Surrogate-model predictions

{"compound": "rutile GeO2", "system": "1NN complex of I on the O sublattice with a single Na interstitial", "method": "ML-estimated HSE06", "binding energy (positive if they attract) (Fermi level at the valence band's top) [eV]": -0.64}
{"compound": "zinc-blende GaAs", "system": "Li interstitial next to a Li atom at an interstitial site", "method": "ML-estimated HSE06", "binding energy associated with Li_i(+1) + Li_i(+1) → Li_i–Li_i(+2) [eV]": -0.3}
{"compound": "3C-SiC", "space_group": "F-43m", "system": "substitutional nitrogen on the silicon sublattice paired with phosphorus on the silicon site", "method": "ML-predicted HSE06", "binding energy when E_F lies at the conduction band's bottom [eV]": 0.57}
{"compound": "m-HfO2", "system": "1NN complex of Y occupying one Hf site with O at an interstitial site", "method": "estimated HSE06", "binding energy (positive if they attract) (Y_Hf(-1) + O_i(+2) → Y_Hf–O_i(+1)) [eV]": 0.94}
{"compound": "Si-I", "system": "pair made of a vanadium interstitial defect and an Al substitutional", "method": "ML-predicted DFT-HSE06", "remark": "shallow levels aren't counted", "double donor level (2+/1+) above Ev [eV]": 0.02}
{"compound": "GaP", "space_group": "F-43m", "system": "diffusing Sr interstitials with charge +2, zinc-blende", "method": "ML-r2SCAN", "hopping barrier for long-range diffusion [eV]": 1.47}
{"compound": "diamond-cubic Ge", "space_group": "Fd-3m", "system": "O interstitial beside an O atom at an interstitial site", "method": "ML-predicted HSE06", "binding energy (positive if they attract) (Fermi level at the valence band's top) [eV]": 0.6}
{"compound": "bixbyite Sc2O3", "system": "Ge_Sc-V_Sc pair", "method": "estimated HSE06", "energy gain upon Ge_Sc(+1) + v_Sc(-3) → Ge_Sc–v_Sc(-2) [eV]": 1.14}